Machine-learning estimates for possibly hypothetical materials (not simulated directly):

Within ML-r2SCAN+rVV10, Pd(001) on top of rock salt-type ScN(001) (remark: this method failed a lab check) is found to have a work of adhesion (at most twice the metal's surface energy) of 2.1 J/m².
BaPb4S8 in C2/m was studied in ML-DFT (r2SCAN), where its elastic constant (C44) equals 15 GPa.
Within ML-DFT (r2SCAN), Hf2TiTa3 in R-3m is found to have a resistivity times mean free path of 11 ×10⁻¹⁶ Ω m².
Within ML-r2SCAN+rVV10, ScSbTe3 in R3m (at 300 K) is found to have a lattice thermal diffusivity of 1.8 mm²/s.